compound  space group  system  method  result
PdCu3/BAs (001) Schottky contact  -  -  ML-DFT-r2SCAN  interfacial energy γ 0.82 J m⁻²
In4Ti  P-6m2  -  ML-DFT-r2SCAN  estimated band-gap energy 0.00 eV
Pd with Os in solid solution (600 K)  -  -  ML-DFT-r2SCAN  grain boundary segregation free energy -0.19 eV
Cu2GeNb  P4/mmm  -  ML-DFT-r2SCAN  electrical resistivity at 300 K 13.7 μΩ·cm
MgAsO3  P-1  -  ML-r2SCAN+U and HSE06  ion-clamped dielectric constant 3.00
Hf6ZrIn6O23  P-1  -  ML-DFT-r2SCAN  average linear thermal expansivity at T = 300 K 6.0 ppm/K
Cs2Pb2Se6U  C2/m  -  ML-DFT-HSE06  ion-clamped dielectric constant 6.31
O4Sn2Th  I4/mmm  (112) facet, from the bulk band edges  ML-DFT-r2SCAN  ionization potential (IP) 4.55 eV